According to ML-r2SCAN+U+rVV10 and HSE06, ZnCd3O7·3H2O (R-3) has a static dielectric constant of 8.0.
According to ML-r2SCAN+rVV10 with HSE06 band edges, a hexagonal BeO (10-10)/palmierite-type Ba3V2O8 (0001) stack has a VBO (film − the substrate) of -0.38 eV.
At the ML-r2SCAN with HSE06 band edges level, ZrRu2 on 3C-SiC(001) (remark: this method failed a lab check) shows a Schottky barrier height for electrons of 0.51 eV.
According to ML-HSE06, Cs2Tl8ScAl9Ge10O40 (P-4) (remark: without LO-TO splitting) has a highest Γ-point phonon frequency of 984 cm⁻¹.
At the ML-r2SCAN+rVV10 level, P63/mmc MoTe2(0001) on Fd-3m LaMg2(111) (remark: this method failed a lab check) shows a work of interfacial separation of 1.07 J/m^2.
At the ML-r2SCAN+U level, Ca2YWO6 (P21/c) shows an effective mass of holes of 5.3 mₑ.
According to ML-HSE06, the (001) surface of SrY2NiO5 (Immm) (from the bulk band edges) has an ionization potential (IP) of 4.58 eV.
According to ML-r²SCAN, the (11-20) surface of SiSb (R3m) has a surface energy of 0.83 J/m^2.
At the ML-r²SCAN level, SrLaMg7Al9Ga2 (R-3m) shows a plasma energy of 4.41 eV.
According to ML-r2SCAN with HSE06's shift, a-InSiAsSe (atomic ratio In:Si:As:Se = 17:14:53:16) (remark: a learned potential made the glass; this method failed a lab check) has a predicted Tauc bandgap E_g of 0.94 eV.
At the ML-r2SCAN+rVV10 level, Po2S3 (Pnma) shows a shear modulus μ of 13.7 GPa.
According to ML-HSE06 with spin–orbit coupling, In0.5Ga0.5P/Si0.25Ge0.75 on Si0.6875Ge0.3125(001) (remark: this method failed a lab check) has a CBO (second layer − the first layer) of -0.11 eV.
According to an ML model of a learned potential, a-La21.2Mg21.2Sc1.8O55.8 has a density ρ of 4.89 g cm⁻³.
According to ML-r2SCAN+rVV10, the PdSe2 monolayer/Ag (111) interface has a work of adhesion W_adh for rigid separation of 0.99 J/m^2.
At the ML-r2SCAN+rVV10 level, Bi2SbS4Cl (C2/m) shows an effective mass of holes of 0.77 mₑ.
At the ML-HSE06 level, Ba4Ni6O12(O2) (R3m) shows a predicted bandgap energy of 2.17 eV.
According to ML-r²SCAN, a neutral vacant gold site in Zr2Ti5Al7In2Ag2Au2 (I4/mmm) (in the gold-rich limit) has an E_f of 2.21 eV.
At the ML-r²SCAN level, a-SiO2/(Gd,Ag)O_x/a-HfO2 (Gd:Ag = 75:25 in the interlayer) (remark: a learned potential made the glass; this method failed a lab check; the HfO2 is largely crystalline) shows a Vth change of -0.717 V.
At the ML-r2SCAN+rVV10 level, cubic Rb2O (100)/hexagonal Sc2O2S (0001) (remark: this method failed a lab check) shows a work of interfacial separation of 0.26 J/m^2.
At the ML-r2SCAN+rVV10 level, La2Cu2Ga (Immm) shows a shear modulus μ of 18.6 GPa.
According to ML-r²SCAN, KYSc2O6 (P2221) has a shear modulus μ of 62 GPa.
According to an ML model of the study of adsorption in HSE06+D4 (starting from r2SCAN+rVV10's structures), the (001) surface of MgSiP2 (I-42d) has a ΔE_ads(CO) at the HSE06-D4 level of -0.69 eV.
According to ML-r2SCAN+rVV10, a-ScTeS (atomic ratio Sc:Te:S = 30:64:6) (remark: a learned potential made the glass) has a Young modulus of 30.9 GPa.
At the ML-r²SCAN level, Sc2Au2Ga (P4/mbm) shows a predicted bandgap energy of 0.00 eV.